* niobium trialuminide/silicon (111) contact, with interfacial Al: ML-r2SCAN interfacial energy 1.18 J/m2
* ScZn on InAlP2(110): ML-r2SCAN interfacial energy -0.82 J/m2
* ZrPt₃/α-Ga₂O₃ (112̄0) contact: ML-r2SCAN interfacial energy 0.15 J/m2
* dicobalt silicide/cadmium sulfide (0001) contact: ML-r2SCAN interfacial energy 1.36 J/m2
* Ti3Rh5 on BAs(110): ML-r2SCAN interfacial energy 1.12 J/m2
* Mg2Y on AlN(000-1): ML-r2SCAN interfacial energy 1.17 J/m2
* Au2Bi on CdSe(0001): ML-r2SCAN interfacial energy 0.26 J/m2
* Yb₃Ge₅/aluminum antimonide (001) contact: ML-r2SCAN interfacial energy 0.35 J/m2